Machine-learning estimates, not calculations

Task: estimate the surrogate DFT-HSE06 result for the Be-C pair (Be_i–C_Si) in beta-Si3N4 (P63/m, No. 176) (remark: shallow levels aren't counted).
Answer: transition level above valence band (-2/-3) 5.15 eV

Task: estimate the ML-estimated DFT-HSE06 result for the O-Fe pair (O_i–Fe_C) in 4H-SiC (P63mc, No. 186).
Answer: binding energy (positive if they attract) (Fe_C(+1) + O_i(0) → Fe_C–O_i(+1)) 1.3 eV